Values estimated by a neural network for possibly hypothetical materials (not calculations)

ML-DFT (r2SCAN) run on ScMn2In (Pmma, no. 51) finished: plasma frequency ωp = 2.49 eV